We used a machine-learned model to estimate what the named method would give for every value below; these are not calculations or measurements. Some random noise has been added.

In estimated HSE06, the complex binding energy (sum of the two neutral formation energies minus that of the neutral pair) associated with a complex of an extra Li atom between lattice sites and an extra Au atom between lattice sites at nearest-neighbour separation in Y2O3 (Ia-3) is 3.1 eV.
According to estimated HSE06, the binding energy (cost of moving the two defects far apart, all species neutral) for N occupying one O site and Co at a site normally held by Y on neighbouring sites in Y2O3 (Ia-3) equals 0.87 eV.
Estimated HSE06 puts the defect-pair binding energy for the first-neighbour pair formed by the W_Si substitutional defect and an interstitial Al atom in SiC (F-43m) (remark: all defects neutral) at 1.8 eV.
Density functional theory with estimated HSE06 puts the defect binding energy (pair and separate parts all uncharged, positive means bound) for the Ti_i defect and one Ni atom in an interstitial position on neighbouring sites in monoclinic HfO2 at about 0.0 eV.
Within estimated HSE06, the pair binding energy (energy of the isolated neutral defects minus that of the neutral pair) for the nearest-neighbour pair of one H atom in an interstitial position and one vanadium atom in place of a host Si atom in SiO2 comes to 1.2 eV.
For the 1NN complex of substitutional As on the Se site with Ni substituting for W in monolayer WSe2, estimated HSE06 gives the neutral-state binding energy as about 1.3 eV.
The table lists the estimated HSE06 complex binding energy (sum of the two neutral formation energies minus that of the neutral pair) for a single Li atom replacing Sn adjacent to the Bi-on-O substitution in rutile SnO2 as 7.97 eV.
The value we adopt for the estimated HSE06 binding energy (cost of moving the two defects far apart, all species neutral) of the nearest-neighbour pair of substitutional Cr on the N site and the N monovacancy in Si2N2O (Cmc21) is 2.1 eV.
Note that the estimated HSE06 defect-pair binding energy for vanadium at an interstitial site immediately neighbouring Cr substituting for In in InGaZnO4 (P2/m) (remark: all defects neutral) is 2.5 eV.
The short answer is that the estimated HSE06 neutral-state binding energy for an extra Al atom between lattice sites directly beside one Cu atom in an interstitial position in InP is 0.51 eV.
Turning to one Nb atom in place of a host Al atom with the Co_i defect as its nearest neighbour in wurtzite AlN (remark: all defects neutral), the estimated HSE06 defect-pair binding energy amounts to 0.7 eV.
Estimated defect-defect binding energy for the Al_Ga substitutional defect in the first coordination shell of Hf substituting for Ga in GaAs (F-43m) (remark: all defects neutral) (estimated HSE06): about 0.5 eV.
Estimated HSE06 pair stabilization energy (energy saved by combining two neutral defects into a neutral complex) for the first-neighbour pair formed by the Nb_i defect and Se on the N sublattice in bulk hexagonal BN: 1.26 eV.
